Machine-learning estimates, not calculations

Q: What does surrogate r²SCAN+rVV10 give for Ca(001) on a SnO(001) substrate (remark: this method failed a lab check: a work of adhesion's change between two substrates)?
A: The work of separation is 0.57 J/m^2.

Q: What does surrogate r²SCAN+rVV10 give for the P4/mbm Mo3B2(100)/I4/mmm TiH2(112) interface?
A: The work of separation is 3.84 J/m^2.